Approximate values from a learned model for possibly hypothetical materials (not calculations):

the La3S4/CdZnTe2(001) interface was studied in ML-r2SCAN with HSE06 band edges (remark: this method failed a lab check), where its n-type barrier height equals 0.33 eV.

the YGa/Ge(111) interface was studied in ML-r2SCAN with HSE06 band edges (remark: this method failed a lab check), where its n-type barrier height equals 0.46 eV.